Calculated results with some random noise added

monoclinic gallium sesquioxide (space group C2/m, #12), Mn_i diffusion, β-phase, q=+2, unpaired electrons: 5 by approximate r2SCAN => ΔEm ([0 1 0] direction) 0.65 eV